Estimates for ideal, clean interfaces

cubic GaAs(100) covered by cubic BaSnO3(100); estimated r2SCAN+rVV10; work of interfacial separation 1.37 J m⁻²
monoclinic TaS3(10-2) covered by tetragonal ZrH2(101); estimated r2SCAN+rVV10; work of interfacial separation 1.18 J m⁻²